Estimated by a model fitted to DFT

compound  functional  remark  ideal work of separation [J/m²]
rutile IrO₂ (100)/β-Mo₂N (001)  ML-predicted r²SCAN+rVV10  -  4.1
hexagonal Nb₃S₄ (101̄0)/tetragonal TaAs (001)  ML-predicted r²SCAN+rVV10  -  2.6
rock-salt PaN (100)/cubic KCl (100)  ML-predicted r²SCAN+rVV10  this method failed a lab check: work of separation  0.4
NiAl (110) on Ta-terminated TaN (0001) (tungsten carbide type)  ML-predicted r²SCAN+rVV10  this method has passed no lab check, and failed one on pairs that react  4.7
bcc Li (110)/cubic BeSe (111)A  ML-predicted r²SCAN+rVV10  this method failed a lab check: work of separation  1
cubic CuI (100)/cubic GaSb (100)  ML-predicted r²SCAN+rVV10  -  0.7
hexagonal Hf₃Al₃C₅ (0001)/tetragonal Ni₂B (101)  ML-predicted r²SCAN+rVV10  -  3.9
Fm-3m CeO2(111) on I-42d CuInS2(110)  ML-predicted r²SCAN+rVV10  -  0.7
Al3Sc(111) on Mo2C(101) (ζ-Fe2N structure)  ML-predicted r²SCAN+rVV10  this method has passed no lab check, and failed one on pairs that react  3.5
Pnma PdGe(101) on P213 PtAl(100)  ML-predicted r²SCAN+rVV10  -  2.3
hexagonal LaGa₂ (101̄1)/hexagonal Nb₂GaC (0001)  ML-predicted r²SCAN+rVV10  -  3.2
hexagonal Hf (0001)/hexagonal Y₅Ge₃ (0001)  ML-predicted r²SCAN+rVV10  -  2.9
L12 HfIr₃ (100)/chalcopyrite-type CuPN₂ (101)  ML-predicted r²SCAN+rVV10  this method failed a lab check: work of separation  3.6
monoclinic Pt₃Si (111̄)/monoclinic Te₂O₅ (101̄)  ML-predicted r²SCAN+rVV10  this method failed a lab check: work of separation  1.7
orthorhombic Ta₅B₆ (010)/hexagonal WB₂ (0001)  ML-predicted r²SCAN+rVV10  -  6.5
hexagonal Tc (0001)/tetragonal W₅Si₃ (110)  ML-predicted r²SCAN+rVV10  -  5.3
cubic V₃Sb (111)/rhombohedral Ba₂NF (0001)  ML-predicted r²SCAN+rVV10  this method failed a lab check: work of separation  1.4
orthorhombic Ag₃Sn (100)/cubic ScPt (110)  ML-predicted r²SCAN+rVV10  -  2
tetragonal CoPt (101)/cubic Li₂Se (111)  ML-predicted r²SCAN+rVV10  this method failed a lab check: work of separation  0.8
cubic LaPd₃ (110)/rhombohedral MoS₂ (0001)  ML-predicted r²SCAN+rVV10  this method failed a lab check: work of separation  1.3
orthorhombic CoGe₂ (201)/bcc Cs (110)  ML-predicted r²SCAN+rVV10  -  0.9
Pm-3m TlBr(110) on P-3m1 CaMg2Bi2(0001)  ML-predicted r²SCAN+rVV10  -  0.6
oP₁₀-CrB₄ (101)/cubic TaIr₃ (100)  ML-predicted r²SCAN+rVV10  -  5.5
F-43m InAs(111)A on R-3m Bi2Te2S(0001)  ML-predicted r²SCAN+rVV10  -  0.3